CaEr2Te4 [Pnma] by ML-r2SCAN+rVV10 => n-type DOS effective mass 0.57 m0
BeFr₄As₂ [No. 164] by ML-r2SCAN+rVV10 => n-type DOS effective mass 0.210 m0
LiSrVF6 [P312] by ML-r2SCAN+U => n-type DOS effective mass 19.0 m0
W₂Fe₂Ca₃S₁₂ [No. 160] by ML-r2SCAN+U => n-type DOS effective mass 4.2 m0
Rh₃Sn₄SCl₁₅ [No. 148] by ML-r2SCAN+rVV10 => n-type DOS effective mass 5.4 m0
C3H5N5 [P-1] by ML-r2SCAN+rVV10 => n-type DOS effective mass 6.4 m0
US4Cl [P-1] by ML-r2SCAN+rVV10 => n-type DOS effective mass 9.4 m0
Be₂MgH₆ [No. 4] by ML-r²SCAN => n-type DOS effective mass 1.09 m0
In₃GdO₆ [No. 11] by ML-r²SCAN => n-type DOS effective mass 0.27 m0
CaFe2O4-type Sm₂SrO₄ by ML-r²SCAN => n-type DOS effective mass 0.95 m0
V₂PbK₂O₇ [No. 166] by ML-r²SCAN => n-type DOS effective mass 7.1 m0
LuDyCs₂Se₂S₂ [No. 6] by ML-r2SCAN+rVV10 => n-type DOS effective mass 0.85 m0
Lu₅LaN₆ [No. 12] by ML-r²SCAN => n-type DOS effective mass 0.55 m0
CaSb₂O₆ [No. 162] by ML-r²SCAN => n-type DOS effective mass 0.39 m0
CdLaCsO₃ [No. 11] by ML-r²SCAN => n-type DOS effective mass 0.49 m0
CaLiK₂Br₅ [No. 36] by ML-r2SCAN+rVV10 => n-type DOS effective mass 0.65 m0
TiZrPb₂O₆ [No. 9] by ML-r²SCAN => n-type DOS effective mass 2.7 m0
Zn₂SiO₄ [No. 10] by ML-r2SCAN+rVV10 => n-type DOS effective mass 0.39 m0
B₂TeF₆ [No. 76] by ML-r2SCAN+rVV10 => n-type DOS effective mass 9.1 m0
Be₃AsCl₃ [No. 221] by ML-r2SCAN+rVV10 => n-type DOS effective mass 0.90 m0
C₄H₅BrN₂O₄ [No. 14] by ML-r2SCAN+rVV10 => n-type DOS effective mass 6.4 m0
brannerite Ti₂PuO₆ by ML-r²SCAN => n-type DOS effective mass 8.1 m0
Hg₄CuS₂O₁₄H₆ [No. 2] by ML-r²SCAN => n-type DOS effective mass 2.21 m0
PbV3(BO3)4 [P1] by ML-r2SCAN+U => n-type DOS effective mass 9.7 m0